Estimates, from a fitted model

For each compound: ML-estimated band gap [eV]; ML-estimated formation enthalpy [eV/atom]; ML-estimated rigidity modulus [GPa]; ML-estimated Debye characteristic temperature [K]; ML-estimated bulk modulus B [GPa]
Al<sub>3</sub>P<sub>2</sub>As = 2.2 -0.76 47.3 470 84
Zn2ScTaO6 = 4.3 -2.82 78 480 176
Cu2Zn0.14Cd0.86SnS4 = 1.4 -0.54 25.1 270 66
CuGa<sub>0.9</sub>In<sub>0.1</sub>Se<sub>2</sub> = 1.6 -0.57 28.5 260 65
Na3MgGeSb2As = 0.8 -0.42 13.7 220 28.7
NaPr(CO<sub>3</sub>)<sub>2</sub> = 5.8 -2.37 32.0 410 73
Ba3Ru2TeO9 = 0.8 -2.13 36.2 310 96
CuAg<sub>2</sub>SiSe<sub>4</sub> = 1.5 -0.32 15.4 190 56
Be0.3Ni0.7O = 3.9 -1.76 97 670 194
MnH2NCl2 = 3.9 -0.89 12.7 270 23.5
Sr<sub>2</sub>InBiS<sub>5</sub> = 2.1 -1.38 23.6 240 51
Cs4AlVS6 = 2.0 -1.43 8.2 160 19.1
InSb<sub>2</sub>H<sub>15</sub>C<sub>5</sub>Cl<sub>4</sub> = 3.2 -0.21 4.64 180 9.5
Ba2Cu2ZrO5 (C2/m) = 2.7 -2.60 40.7 320 97
KInTe3O8 = 4.0 -1.43 19.8 240 33.3
BiTeO = 0.28 -0.76 20.1 160 63
CaLu<sub>1.96</sub>Ga<sub>0.04</sub>S<sub>4</sub> = 2.9 -2.32 33.2 280 72
BaIn<sub>2</sub>GeS<sub>6</sub> = 2.9 -1.08 19.1 240 38.2
Mg<sub>0.4</sub>Zn<sub>0.6</sub>O = 4.2 -2.32 48.2 490 130
RbTi<sub>0.3</sub>W<sub>1.7</sub>O<sub>6</sub> = 3.3 -2.37 39.5 310 80
Na<sub>0.93</sub>Cu<sub>0.07</sub>In<sub>5</sub>S<sub>8</sub> (Fd-3m) = 2.0 -0.82 21.1 250 66
KInFeP<sub>2</sub>HO<sub>9</sub> = 2.5 -2.18 36.6 440 71
CrSnSe3 = 0.68 -0.57 20.1 210 40.6
K<sub>2</sub>ZnSe<sub>0.8</sub>S<sub>1.2</sub> (Ibam) = 3.5 -1.28 12.8 230 26.7